Provenance: each value below was estimated by a machine-learned model emulating the named method, and none was calculated or measured. Some random noise has been added.

Modelling CuPd(110) on VN(001) (rock salt type) with a sheet density of 1.1e15 sulfur atoms per cm² between them (remark: this method has passed no lab check, and failed one on pairs that react) with ML-predicted r²SCAN+rVV10, one finds that the relaxed work of separation is about 1.7 J/m².
The short answer is that the ML-predicted r2SCAN meta-GGA interfacial work of separation (both surfaces relaxed, impurity retained by the one that binds it more strongly) for Cr(110) in contact with LaScO<sub>3</sub>(100) (orthorhombic perovskite type) across an interface containing chromium at a coverage of 0.12 ML (remark: not checked against measurements) is 1.5 J/m².
The ML-predicted r²SCAN+rVV10 relaxed work of separation for In(101) deposited over 2.2 atoms of oxygen per square nanometre on Mo-terminated Mo<sub>2</sub>B(001) (CuAl2 type) (remark: this method has passed no lab check, and failed one on pairs that react) is about 2.1 J/m².
The relaxed separation work (lower of the values for leaving the impurity on the film or on the substrate) for the Tl(0001)/SiO<sub>2</sub>(001) (α-cristobalite structure) junction incorporating 1.2e15 hydrogen atoms per square centimetre (remark: this method failed a lab check: a work of adhesion's change between two substrates), according to ML-predicted r²SCAN+rVV10, is 0.6 J/m².
ML-predicted r2SCAN meta-GGA | Al<sub>3</sub>Sc(111) on Al-terminated V<sub>2</sub>AlC(0001) (211 MAX type) with chlorine at a dose of 4.3e14 cm^-2 trapped beneath the film (remark: not checked against measurements) | work of separation (relaxed, with the impurity staying on whichever surface gives the lower energy) | about 0.0 J/m²
Note that the ML-predicted r2SCAN meta-GGA relaxed adhesion energy (work per area to split the interface, minimized over which surface keeps the impurity) for TiC(110) (rock salt type) coated with Ba(110), with hydrogen at 1 monolayer coverage at the boundary (remark: not checked against measurements) is 1.8 J/m².
In the ML-predicted r2SCAN meta-GGA description of the Co(0001)/CaF<sub>2</sub>(111) (fluorite type) stack with 0.21 ML of silicon between the layers (remark: not checked against measurements), the relaxed separation work is 0.45 J/m².
ML-predicted r2SCAN meta-GGA impurity-modified work of separation for an interface holding aluminum at 3.4 atoms per nm² between Cr(110) and NbN(001) (rock salt type) (remark: not checked against measurements): 2.1 J/m².
Method: ML-predicted r²SCAN+rVV10; property: interfacial work of separation (both surfaces relaxed, impurity retained by the one that binds it more strongly); structure: NiSi(111) (MnP type) coated with Bi(0001), with 7.9 atoms/nm² of carbon at the boundary (remark: this method has passed no lab check, and failed one on pairs that react); value: 0.7 J/m².
What does ML-predicted r2SCAN meta-GGA give for the film-substrate work of separation (including relaxation, with the impurity remaining on the surface where it is more stable) of Al<sub>2</sub>O<sub>3</sub>(100) (β-gallia structure) coated with In(101), with oxygen impurities at 4.6e14 cm⁻² at the boundary (remark: not checked against measurements)? 0.4 J/m².
If ML-predicted r²SCAN+rVV10 is used for an overlayer of RuAl(110) on WC-terminated W<sub>2</sub>C(110) (ζ-Fe2N type) with 10.0 carbon atoms per square nanometre at the buried interface (remark: this method has passed no lab check, and failed one on pairs that react), the resulting interfacial work of separation (both surfaces relaxed, impurity retained by the one that binds it more strongly) is 3.5 J/m².
Based on ML-predicted r²SCAN+rVV10, the relaxed work of adhesion for Li(110) deposited over 8.6e14 chlorine atoms per square centimetre on ZrN(001) (rock salt type) (remark: this method has passed no lab check, and failed one on pairs that react) is estimated at 1.1 J/m².
The short answer is that the ML-predicted r²SCAN+rVV10 separation energy per unit area (after relaxation, impurity kept on the side that minimizes the energy) for Sn(100) in contact with Ga<sub>2</sub>O<sub>3</sub>(100) (β-gallia structure) across an interface containing zirconium at a dose of 8.9e14 cm^-2 (remark: this method failed a lab check: a work of adhesion's change between two substrates) is 2.5 J/m².
In the ML-predicted r2SCAN meta-GGA description of Os(0001) in contact with TiSi<sub>2</sub>(010) (C54 structure) across an interface containing fluorine at 0.38 monolayer coverage (remark: not checked against measurements), the relaxed separation energy per unit area is about 1.90 J/m².
For a system consisting of the Ta(110)/YAlO<sub>3</sub>(100) (orthorhombic perovskite type) junction incorporating 2.6 fluorine atoms per square nanometre (remark: this method failed a lab check: a work of adhesion's change between two substrates), the ML-predicted r²SCAN+rVV10 work of separation (relaxed, with the impurity staying on whichever surface gives the lower energy) is 2.15 J/m².
The entry for the Tl(0001)/Ti-terminated Ti<sub>2</sub>AlN(0001) (211 MAX type) stack with chlorine at a dose of 1.3e15 cm^-2 between the layers (remark: not checked against measurements) records the ML-predicted r2SCAN meta-GGA interfacial work of separation (both surfaces relaxed, impurity retained by the one that binds it more strongly) as 0.07 J/m².
With the ML-predicted r²SCAN+rVV10 functional, the relaxed adhesion energy (work per area to split the interface, minimized over which surface keeps the impurity) for La<sub>2</sub>SiO<sub>5</sub>(-101) (X1 oxyorthosilicate type) coated with Ru(0001), with 0.27 ML of oxygen at the boundary (remark: this method failed a lab check: a work of adhesion's change between two substrates) works out to 1.3 J/m².
If you need the relaxed work of separation (impurity left on the energetically preferred surface) for a layer of Pb(001) on a substrate of NiSi(011) (MnP type) with carbon at a coverage of 0.56 ML sandwiched between them (remark: this method has passed no lab check, and failed one on pairs that react), ML-predicted r²SCAN+rVV10 gives about 1.2 J/m².
